Output of a DFT surrogate for possibly hypothetical materials (not first-principles results)

ML-r2SCAN run on Pt4ZnSi3 (platinum zinc silicide) [#31] finished: ωp = 3.64 eV
ML-r2SCAN run on Sr3Y3Al3Ge3Pt2 [#12] finished: ωp = 2.22 eV